Provenance: each value below was estimated by a machine-learned model emulating the named method, and none was calculated or measured. Some random noise has been added.

With surrogate r2SCAN, the dopant segregation energy for the Pd_i defect at the junction of YGe and Si(110) (remark: an idealized interface) is -2.1 eV.
The impurity-modified work of separation that surrogate r2SCAN+rVV10 assigns to Na(110) in contact with N-ended ε-TaN-type TaN(11-21) across an interface containing a sheet density of 9.5e14 B atoms per cm² (remark: this method has passed no lab check, and failed one on pairs that react) is about 1.5 J/m2.
When Mn at a site normally held by N and Au at a site normally held by N side by side in orthorhombic Si2N2O is treated with surrogate HSE06, the defect binding energy (pair and separate parts all uncharged, positive means bound) is 0.7 eV.
With the surrogate r2SCAN functional, the bulk-to-interface segregation energy for Ga at a site normally held by Si at the buried interface of Hf (hcp)-covered SiGe(001) (remark: an idealized interface) works out to -1.0 eV.
